# Estimates from a network trained on simulations for real and hypothetical materials

According to ML-r2SCAN+rVV10 and r2SCAN, monoclinic Al1 As1 Sc2 Se3 (Cm) has a wavenumber ν̃ of the most intense IR line of 288 cm⁻¹.
According to ML-DFT (r2SCAN), orthorhombic As2 Be1 Cs1 Sb1 Te3 (I222) has a wavenumber ν̃ of the most intense IR line of 423 cm⁻¹.
According to ML-r2SCAN+rVV10 and HSE06, orthorhombic Co1 H6 N4 O5 (Pmn21) has a wavenumber ν̃ of the most intense IR line of 2702 cm⁻¹.
At the ML-DFT (r2SCAN) level, HfRhIn (P212121) shows a wavenumber ν̃ of the most intense IR line of 171 cm⁻¹.
According to ML-r2SCAN+U and HSE06, monoclinic Fe3 H6 O14 P1 Pb1 Te1 (C2) has a wavenumber ν̃ of the most intense IR line of 2343 cm⁻¹.
At the ML-DFT (r2SCAN) level, orthorhombic Ag1 La1 S1 Se2 Sr1 (Cmcm) shows a wavenumber ν̃ of the most intense IR line of 144 cm⁻¹.
According to ML-r2SCAN+U and HSE06, Cs3VF6 (R-3m) has a wavenumber ν̃ of the most intense IR line of 481 cm⁻¹.
According to ML-DFT (r2SCAN), triclinic La1 Na1 Rb1 S4 Sc1 (P1) has a wavenumber ν̃ of the most intense IR line of 203 cm⁻¹.
At the ML-DFT (r2SCAN) level, cubic Na1 Nb1 O3 (Fd-3m) shows a wavenumber ν̃ of the most intense IR line of 241 cm⁻¹.
At the ML-r2SCAN+U and HSE06 level, triclinic Bi1 Cr2 O8 Sr3 (P1) shows a wavenumber ν̃ of the most intense IR line of 429 cm⁻¹.
At the ML-DFT (r2SCAN) level, orthorhombic Ag1 Er1 S2 (Pnma) shows a wavenumber ν̃ of the most intense IR line of 192 cm⁻¹.
According to ML-r2SCAN+rVV10 and r2SCAN, Zn2Mg2P3 (C2/m) has a wavenumber ν̃ of the most intense IR line of 283 cm⁻¹.
According to ML-DFT (r2SCAN), orthorhombic Ga1 Li1 N6 Nb2 Sr2 (Pmn21) has a wavenumber ν̃ of the most intense IR line of 561 cm⁻¹.
At the ML-r2SCAN+rVV10 and r2SCAN level, orthorhombic Br3 Gd4 I1 O4 (Fddd) shows a wavenumber ν̃ of the most intense IR line of 373 cm⁻¹.
At the ML-r2SCAN+rVV10 and r2SCAN level, tetragonal Ag1 Cd2 In1 S4 (I-42m) shows a wavenumber ν̃ of the most intense IR line of 262 cm⁻¹.
According to ML-r2SCAN+rVV10 and r2SCAN, monoclinic Cs3 Nb2 S11 (P21/c) has a wavenumber ν̃ of the most intense IR line of 305 cm⁻¹.